Formula & Symmetry & Method & DOS effective mass m_d* of the conduction band [m₀] \\
\hline
NaMgScCl6 & #1 & ML-r2SCAN+rVV10 & 14.2 \\
Ba3DyRhO6 & #167 & ML-r2SCAN & 7.8 \\
Zn2WBr8 & #12 & ML-r2SCAN+U+rVV10 & 5.9 \\
KLiMgS2 & R-3 & ML-r2SCAN & 0.37 \\
TiTaVO6 & #102 & ML-r2SCAN+U & 5.2 \\
Mg5Cd5H6Cl6O8 & #2 & ML-r2SCAN+rVV10 & 0.43 \\
HgZnSe2 & P-1 & ML-r2SCAN & 0.133 \\
DyBi2O4Br & P4/mmm & ML-r2SCAN & 0.256 \\
RbK4I4Br & #87 & ML-r2SCAN+rVV10 & 0.35 \\
La6Ta3Al3Bi16O45 & #74 & ML-r2SCAN & 0.96 \\
RaCa2MgSn2O8 & #147 & ML-r2SCAN & 0.37 \\
VSe5 & #5 & ML-r2SCAN+rVV10 & 1.67 \\
K2Ni3F8 & #12 & ML-r2SCAN+U & 12.3 \\
SiMoO7 & #11 & ML-r2SCAN+U & 8.6 \\
GaAlSb2 & I-42d & ML-r2SCAN+rVV10 & 0.65 \\
MnSc2TeO8 & #65 & ML-r2SCAN+U & 4.6 \\
ScPS3 & #62 & ML-r2SCAN+rVV10 & 1.52 \\
Ni2Np7O16 & P1 & ML-r2SCAN+U & 10.5 \\
KTl2ScBr6 & #40 & ML-r2SCAN+rVV10 & 5.4 \\
NiZrF6 & #148 & ML-r2SCAN+U & 30 \\
Li2Ag2OsF9 & #1 & ML-r2SCAN & 15.2 \\
BaLiSmSnO5 & #164 & ML-r2SCAN & 0.47 \\
C17H23Br2N3O2Zn & #1 & ML-r2SCAN+rVV10 & 8.2 \\
TlSc2F7 & #65 & ML-r2SCAN & 3.0 \\
Cs2CdSn & #63 & ML-r2SCAN & 0.83 \\
LiAg2PaSe4 & #10 & ML-r2SCAN+rVV10 & 8.7 \\
KLiOsCl6 & #163 & ML-r2SCAN+rVV10 & 12.2 \\
RaGa2S4 & #66 & ML-r2SCAN+rVV10 & 0.45 \\
C6H6N4P2 & #14 & ML-r2SCAN+rVV10 & 4.6 \\
Ba3LuSc9O18 & #176 & ML-r2SCAN & 2.45 \\
Ag3FeTe2O9 & #12 & ML-r2SCAN+U & 0.31 \\
ThTe3O8 & #206 & ML-r2SCAN & 3.7 \\